At the ML-r²SCAN level, PdBi2 on Si(111), with segregated Ga shows an interfacial energy of 0.43 J/m^2.
At the ML-HSE06 + SOC level, the In0.25Ga0.75As0.3125Sb0.6875–In0.0625Al0.6875Ga0.25As0.1875Sb0.8125 heterointerface (substrate: InAs(001)) (remark: this method failed a lab check) shows a valence band offset ΔE_v (positive if lower in the second layer) of 0.27 eV.
According to ML-r2SCAN, quasi-harmonic to first order, Y3Mg7Cu2 in R-3m has a mean linear thermal expansion coefficient at 300 K from r2SCAN of 15.6 ppm/°C.
At the ML-r²SCAN level, CaAg3Al2 in P6/mmm, no. 191 shows a formation enthalpy of -0.22 eV atom⁻¹.